All results below come from a machine-learned surrogate that estimates what the named method would give; none is a calculation or measurement. Some random noise has been added.

Q: What is the estimated r2SCAN+rVV10 relaxed adhesion energy (work per area to split the interface, minimized over which surface keeps the impurity) for the Cr(110)/scheelite-type PbWO$_{4}$(101) interface after the addition of an amount of H equivalent to 0.39 ML (remark: this method failed a lab check: a work of adhesion's change between two substrates)? A: about 0.7 J/m^2.
Density functional theory with estimated HSE06 hybrid DFT puts the binding energy (positive if they attract) (between neutral defects) for B on Ti's site next to C on Ti's site in anatase TiO2 (I41/amd) at 1.4 eV.
System: MgIn on Si(100) with a single Mn interstitial at the interface (remark: an idealized interface); functional: estimated r2SCAN meta-GGA; dopant segregation energy: -1.22 eV.
For As on O's site next to Bi on Ce's site in ceria (CeO2) (Fm-3m), the binding energy of the complex (neutral pair from neutral constituents, energy released on pairing) at the estimated HSE06 hybrid DFT level of theory is 2.2 eV.
